Estimates from a network trained on simulations

[ML-r2SCAN+rVV10] OPoTe(0001) surface in P-3m1: ionization potential (IP) = 5.3 eV
[ML-r2SCAN+rVV10] C (0001) (graphite structure)–W (110) interface (remark: this method failed a lab check): work of interfacial separation per unit area = 0.8 J/m2
[ML-r2SCAN, quasi-harmonic to first order] Co3Ir7Mg4Ta3Zn2 in P-6m2: average linear CTE at room temperature (r2SCAN) = 9 ppm/°C
[ML-r2SCAN] amorphous CoScB alloy (atomic ratio Co:Sc:B = 42:33:25) (remark: a learned potential made the glass): formation energy per atom (E_form) = -0.2 eV/atom
[ML-r2SCAN] CuHf4Ir3 in Pmm2, neutral vacant iridium site, Ir-rich limit: formation enthalpy = 2.8 eV
[ML-r2SCAN+rVV10] a-Y–Al–Zr–O (27.1 at.% Y, 8.6 at.% Al, 3.5 at.% Zr and 60.7 at.% O) (remark: a learned potential made the glass): Young's modulus (Y) = 119 GPa
[ML-r2SCAN with hybrid band edges] interface between amorphous Lu0.8Ge0.2O1.6 and GaN (remark: a learned potential made the glass; this method failed a lab check): electron tunneling barrier = 1.4 eV
[ML-r2SCAN] Sr2LuGaSnO3 in P4/nmm, (001) surface: electron work function = 2.0 eV
[ML-r2SCAN] Au2Ga2Ni3 in R-3m: plasma frequency ωp = 5.5 eV
[ML-r2SCAN+U] Sr2La3Ti2O10 in P-1: B0 = 134 GPa
[an ML model of a dielectric-dependent hybrid with spin–orbit coupling] β-AlGaO3/β-Al0.75In0.5Ga0.75O3 interface, strained to β-AlIn0.5Ga0.5O3 (−201) (remark: this method failed a lab check): VBO (β-AlGaO3 relative to β-Al0.75In0.5Ga0.75O3) = -0.4 eV
[an ML model of the study of adsorption in HSE06+D4 (starting from r2SCAN's structures)] C4MnSc3(001) surface in Immm: HSE06+D4 adsorption energy of hydrogen = -0.9 eV
[ML-r2SCAN] CdO4Ta2 in Fd-3m: estimated VBM–CBM gap = 0.0 eV
[an ML model of a dielectric-dependent hybrid with spin–orbit coupling] PbSn0.5Ti0.5O3/K0.5Ag0.5Ta0.25Sb0.75O3 interface, strained to K0.5Na0.5Ta0.25Nb0.75O3 (001) (remark: this method failed a lab check): VBO (PbSn0.5Ti0.5O3 relative to K0.5Ag0.5Ta0.25Sb0.75O3) = 0.8 eV
[ML-r2SCAN] Ag2CaGa6(011) surface in Immm: electron work function = 3.9 eV
[ML-HSE06] AlCoNi4Sn2N2 in P1: estimated VBM–CBM gap = 0.0 eV
[ML-r2SCAN+rVV10] bilayer NbMg2Se3 (remark: this method failed a lab check): separation work = 0.36 J/m2
[ML-HSE06] C15H14N2O in P-1: estimated VBM–CBM gap = 3.5 eV
[ML-r2SCAN+rVV10 with HSE06 band edges] Cu6Sn5 (100) on MgO (100) (remark: this method failed a lab check): Schottky barrier Φn = 3.6 eV
[ML-r2SCAN+rVV10] a-SiBN:H (13 at.% Si, 22 at.% B, 43 at.% N and 22 at.% H, 2.786 g/cm3) (remark: a learned potential made the glass): Young's modulus (Y) = 270 GPa
[ML-G0W0 with spin-orbit coupling] C6H4F3N in R3m: estimated VBM–CBM gap = 6.7 eV
[ML-r2SCAN and HSE06] Ba2Cu(AsO4)2 in C2/m: optical dielectric constant = 2.8
[ML-r2SCAN, quasi-harmonic to first order] AlIrS3 in Pnma: average linear CTE at room temperature (r2SCAN) = 6 ppm/°C
[ML-r2SCAN+rVV10 with HSE06 band edges] YPt2 (110) on cubic ZnS (100) (remark: this method failed a lab check): Schottky barrier Φn = 1.5 eV